About these data: all values are estimated by a machine-learned model of the named method and are neither calculated nor measured. Some random noise has been added.

What does ML-estimated r²SCAN give for the interfacial segregation energy of an extra Sc atom between lattice sites at the interface of a-Si0.9Ge0.1O2 on Si(100) (remark: an idealized interface; a learned potential made the glass)? -3.1 eV.
The ML-estimated r²SCAN result for the solute segregation energy (energy with the dopant at its preferred interface site less that with it in the semiconductor) of one Ga atom in place of a host Si atom sitting between the PdGa (relaxed from COD 8103055) film and the Si(100) surface (remark: an idealized interface) is about -0.8 eV.
The ML-estimated r²SCAN result for the bulk-to-interface segregation energy of the N-on-Si substitution where La meets SiGe(100) (remark: an idealized interface) is about -3.5 eV.
The dopant segregation energy (best interface site relative to the semiconductor interior, negative if the interface is preferred) that ML-estimated r²SCAN assigns to interstitial Sc at an interface site in the a-AlO1.29N0.14/Si(100) stack (remark: an idealized interface; a learned potential made the glass) is -2.6 eV.
For CoSi on Ge(100) with interstitial O at the interface (remark: an idealized interface), the interfacial segregation energy (energy at the preferred interface site, taking the semiconductor interior as zero) expected from ML-estimated r²SCAN is -1.37 eV.
Q: What is the ML-estimated r²SCAN interfacial dopant segregation energy for an interstitial F atom at the plane of contact between Mg (hcp) and Si(110) (remark: an idealized interface)? A: -3.6 eV.
Checked the ML-estimated r²SCAN segregation energy (final minus initial energy as the dopant leaves the semiconductor interior for the best interface site) for interstitial B located at the Si(110)/Pd boundary (remark: an idealized interface) and got -2.8 eV.
With the ML-estimated r²SCAN functional, the bulk-to-interface segregation energy for the O_i defect at the buried interface of Ta2Si-covered SiGe(100) (remark: an idealized interface) works out to about -0.8 eV.
For the interface segregation energy (referenced to the dopant inside the semiconductor, negative if the best interface site attracts it) for the N interstitial at the Si(100) face beneath a layer of Ca5Ge3 (relaxed from COD 1525750) (remark: an idealized interface), the ML-estimated r²SCAN value is -1.7 eV.
For the best-site segregation energy of the PdIn/Ge(100) interface with a single N atom replacing Ge (remark: an idealized interface), ML-estimated r²SCAN yields about -2.2 eV.
The interfacial segregation energy obtained with ML-estimated r²SCAN for the N_i defect at the a-Sc0.6La0.4O1.5/Si(100) interface (remark: an idealized interface; a learned potential made the glass) is about -1.0 eV.
